Machine-learning estimates, not calculations

Task: estimate the estimated r²SCAN+rVV10 result for Mo-terminated Mo3Si(110) (A15 structure) covered by Pd(001) (remark: this method has passed no lab check, and failed one on pairs that react).
Answer: work of interfacial separation per unit area 4.7 J m⁻²

Q: What does estimated r²SCAN+rVV10 give for Fm-3m InTe(100) on Fm-3m TiC(100)?
A: The interface separation energy is 0.72 J m⁻².

Task: estimate the estimated r²SCAN+rVV10 result for F-43m SiC(111)B on I41/amd CaCrO4(110).
Answer: interface separation energy 1.53 J m⁻²

Q: What does estimated r²SCAN+rVV10 give for I-4 Ti3Ge(101) on P4/nmm InBi(102)?
A: The interface separation energy is 1.93 J m⁻².

Task: estimate the estimated r²SCAN+rVV10 result for F-43m CdTe(110) on R-3m Ba3V2O8(01-12).
Answer: interface separation energy 0.39 J m⁻²

Task: estimate the estimated r²SCAN+rVV10 result for Fd-3m C(111) on F-43m BAs(111)B.
Answer: interface separation energy 3.44 J m⁻²

Task: estimate the estimated r²SCAN+rVV10 result for Pm-3m Sc3InN(110) on P-3m1 PtS2(0001) (remark: this method failed a lab check: work of separation).
Answer: interface separation energy 2.16 J m⁻²

Task: estimate the estimated r²SCAN+rVV10 result for I4/mcm Ir3Si(101) on Fm-3m PtSn2(111).
Answer: interface separation energy 2.36 J m⁻²

Q: What does estimated r²SCAN+rVV10 give for P6/mmm TaB2(10-12) on Pnma Nb2C(100)?
A: The interface separation energy is 3.89 J m⁻².

Q: What does estimated r²SCAN+rVV10 give for Fm-3m HoS(100) on P21/m HfTe3(001)?
A: The interface separation energy is 1.08 J m⁻².

Q: What does estimated r²SCAN+rVV10 give for I4/mmm In(110) on F-43m AlSb(110) (remark: this method failed a lab check: work of separation)?
A: The interface separation energy is 0.82 J m⁻².

Q: What does estimated r²SCAN+rVV10 give for Fm-3m Ba2MgWO6(111) on Fd-3m Ge(110)?
A: The interface separation energy is 0.92 J m⁻².

Q: What does estimated r²SCAN+rVV10 give for Im-3m W(111) on R-3m Pt2Te3(0001)?
A: The interface separation energy is 2.04 J m⁻².

Task: estimate the estimated r²SCAN+rVV10 result for R-3m CaCN2(01-12) on Fd-3m Ca2Ta2O7(110).
Answer: interface separation energy 0.9 J m⁻²

Task: estimate the estimated r²SCAN+rVV10 result for TaSi2(0001) (C40 structure) covered by Mg(0001) (remark: this method has passed no lab check, and failed one on pairs that react).
Answer: work of interfacial separation per unit area 2.16 J m⁻²

Task: estimate the estimated r²SCAN+rVV10 result for I4/mmm MoSi2(101) on Cmce Ga(111).
Answer: interface separation energy 2.37 J m⁻²